Estimated by a model fitted to DFT

Formula & Theory & Remark & Result \\
\hline
Pm-3m PaIr3(100) on Fm-3m Na2O(111) & ML-estimated r2SCAN+rVV10 & this method failed a lab check: work of separation & work of separation per unit area 1.18 J/m^2 \\
NaAlF4(010) covered by Cu2GeTe3(010) & ML-estimated r2SCAN+rVV10 & this method failed a lab check: work of separation & work of separation per unit area 0.18 J/m^2 \\
Li3NbO4(100) covered by Cu2HgSiTe4(001) & ML-estimated r2SCAN+rVV10 & - & work of separation per unit area 0.49 J/m^2 \\
HgI2(001) covered by CdZnTe2(112) [zincblende (110)] & ML-estimated r2SCAN+rVV10 & - & work of separation per unit area 0.15 J/m^2 \\
SrNbO3(100) covered by Hf5Si3(10-10) & ML-estimated r2SCAN+rVV10 & - & work of separation per unit area 2.84 J/m^2 \\
Bi2O2Se(101) covered by RbDyS2(11-20) & ML-estimated r2SCAN+rVV10 & - & work of separation per unit area 0.82 J/m^2 \\
PrOI(001) covered by NdSF(001) & ML-estimated r2SCAN+rVV10 & - & work of separation per unit area 0.45 J/m^2 \\
YCuS2(100) covered by Ir3Ge7(100) & ML-estimated r2SCAN+rVV10 & this method failed a lab check: work of separation & work of separation per unit area 0.98 J/m^2 \\
Ti9Se2(010) covered by TiB(001) & ML-estimated r2SCAN+rVV10 & - & work of separation per unit area 3.47 J/m^2 \\
Nb(110)/MgB-terminated aluminium diboride-type MgB2(10−14) interface & ML-estimated r2SCAN+rVV10 & this method has passed no lab check, and failed one on pairs that react & interface separation energy 3.2 J/m^2 \\
LuRh2(100) covered by TiSi2(010) [Cmcm] & ML-estimated r2SCAN+rVV10 & - & work of separation per unit area 4.73 J/m^2 \\
monoclinic MoTe2(001) covered by Ir4Si5(001) & ML-estimated r2SCAN+rVV10 & - & work of separation per unit area 1.32 J/m^2 \\
YPO4(100) covered by Pt2Si(101) & ML-estimated r2SCAN+rVV10 & this method failed a lab check: work of separation & work of separation per unit area 0.64 J/m^2 \\
P4/mmm CoPt(101) on Fd-3m YIr2(111) & ML-estimated r2SCAN+rVV10 & - & work of separation per unit area 3.7 J/m^2 \\
InGaP2(100) [zincblende (110)] covered by ZrSi2(010) & ML-estimated r2SCAN+rVV10 & this method failed a lab check: work of separation & work of separation per unit area 1.98 J/m^2 \\
OsP2(010) covered by NbAs(101) & ML-estimated r2SCAN+rVV10 & this method failed a lab check: work of separation & work of separation per unit area 2.27 J/m^2 \\
I4/mmm Gd2BiO2(103) on P-3m1 Ti2O(0001) & ML-estimated r2SCAN+rVV10 & - & work of separation per unit area 2.96 J/m^2 \\
Hf(0001)/FeSi-type CoSi(110) interface & ML-estimated r2SCAN+rVV10 & this method has passed no lab check, and failed one on pairs that react & interface separation energy 3.91 J/m^2 \\
CdCN2(11-20) covered by TaSi2(0001) & ML-estimated r2SCAN+rVV10 & this method failed a lab check: work of separation & work of separation per unit area 1.5 J/m^2 \\
ThO2(111) covered by Rb2TeCl6(110) & ML-estimated r2SCAN+rVV10 & - & work of separation per unit area 0.3 J/m^2 \\
P-3m1 PtTe2(0001) on R-3m PdCoO2(01-15) & ML-estimated r2SCAN+rVV10 & - & work of separation per unit area 1.61 J/m^2 \\
TiN(100) covered by CoSn(10-10) & ML-estimated r2SCAN+rVV10 & - & work of separation per unit area 1.8 J/m^2 \\
Pm-3m LaMg(100) on R3m MoS2(0001) & ML-estimated r2SCAN+rVV10 & this method failed a lab check: work of separation & work of separation per unit area 1.42 J/m^2 \\
ZrTe(11-20) covered by VNi3(101) & ML-estimated r2SCAN+rVV10 & - & work of separation per unit area 3.06 J/m^2 \\
Rh2P(111) covered by Fe4N(111) & ML-estimated r2SCAN+rVV10 & - & work of separation per unit area 3.69 J/m^2 \\
SrZn2As2(10-11) covered by CoSn2(100) & ML-estimated r2SCAN+rVV10 & this method failed a lab check: work of separation & work of separation per unit area 0.75 J/m^2 \\
Si2N2O(100) covered by Ca3BN3(110) & ML-estimated r2SCAN+rVV10 & - & work of separation per unit area 1.77 J/m^2 \\
P63/mmc AuSn(0001) on Fd-3m LiGa(111) & ML-estimated r2SCAN+rVV10 & - & work of separation per unit area 2.34 J/m^2 \\
cubic CuI(100) covered by NiSb(10-11) & ML-estimated r2SCAN+rVV10 & this method failed a lab check: work of separation & work of separation per unit area 0.99 J/m^2 \\
Na(110) covered by LaPb3(111) & ML-estimated r2SCAN+rVV10 & - & work of separation per unit area 0.82 J/m^2 \\
Rh(111) on CaTiO3(001) (orthorhombic perovskite structure) & ML-estimated r2SCAN+rVV10 & this method failed a lab check: a work of adhesion's change between two substrates & interface separation energy 1.29 J/m^2 \\
Sr4As2O(001) covered by PtTe2(0001) & ML-estimated r2SCAN+rVV10 & this method failed a lab check: work of separation & work of separation per unit area 0.64 J/m^2 \\